ML-r²SCAN+rVV10 predicts that Ag2Al2Te3Se (C2) (at 300 K) has a lattice thermal conductivity κ_l in the absence of isotopic disorder of 1.02 W m⁻¹ K⁻¹.

ML-r2SCAN meta-GGA predicts that H₂O₈Se₂Sr (P2₁/c) (calculated at 300 K) has a lattice thermal conductivity κ_l in the absence of isotopic disorder of 1.02 W m⁻¹ K⁻¹.